If I recall correctly, Ti0.8Nb0.2CrSb has an ML-estimated tensile modulus of 220 gigapascals.
Importantly, the ML-estimated Young's modulus of Hf0.33Ta0.67Se2 is 77 GPa.
The ML-estimated Young's modulus of Na0.8Li3.2Zr2TiC4O16 takes the value 99 GPa.
Students should remember that Ta0.6Nb0.4C0.94 has an ML-estimated Young's modulus of 463 GPa.